Values estimated by a neural network for known or invented materials (not first-principles results).

When BaTa16Fe6As4 in P4/mmm is calculated with ML-r2SCAN+rVV10, the cohesive energy is 6.81 eV/atom.
We ran ML-r2SCAN+rVV10 on InSbSe3 in R3m, no. 160 and found that its cohesive energy is 3.17 eV/atom.
We ran ML-DFT-r2SCAN on BaAs2O6 in P-31m, no. 162 and found that its cohesive energy is 4.72 eV/atom.
When PdCu4Zn3Y3Ca3 in Pnnm, no. 58 is calculated with ML-DFT-r2SCAN, the cohesive energy is 3.35 eV/atom.
When the barium lanthanum phosphide Ba3LaP3 in P2_1/c, no. 14 is calculated with ML-r2SCAN+rVV10, the cohesive energy is 4.45 eV/atom.
When the cesium sodium beryllium chloride CsNa3Be4Cl12 in R32, no. 155 is calculated with ML-r2SCAN+rVV10, the cohesive energy is 3.68 eV/atom.
We ran ML-DFT-r2SCAN on ScVY4 in P4/mmm and found that its cohesive energy is 4.10 eV/atom.
When the lanthanum chromium tantalum nitride La2CrTaN5 in P2_1, no. 4 is calculated with ML-DFT-r2SCAN, the cohesive energy is 6.13 eV/atom.
When Mg3GeS4 in Pm-3m, no. 221 is calculated with ML-r2SCAN+rVV10, the cohesive energy is 3.98 eV/atom.
When the Al-Zr compound Al5Zr in C2/m, no. 12 is calculated with ML-DFT-r2SCAN, the cohesive energy is 4.18 eV/atom.
When MgAlO(BO3) in Pnma is calculated with ML-DFT-r2SCAN, the cohesive energy is 6.29 eV/atom.
When the gallium niobium tungsten sulfide GaNbWS5 in P-1, no. 2 is calculated with ML-r2SCAN+rVV10, the cohesive energy is 5.08 eV/atom.
We ran ML-r2SCAN+rVV10 on C10H8N8Pt in C2/c and found that its cohesive energy is 5.07 eV/atom.
We ran ML-r2SCAN+rVV10 on MnSiN2 in I-42d, no. 122 and found that its cohesive energy is 5.56 eV/atom.
We ran ML-DFT-r2SCAN on the Ba-Ag-Al compound BaAgAl in Pnma, no. 62 and found that its cohesive energy is 3.06 eV/atom.
When K2NdReN4 in Pmn21 is calculated with ML-DFT-r2SCAN, the cohesive energy is 4.88 eV/atom.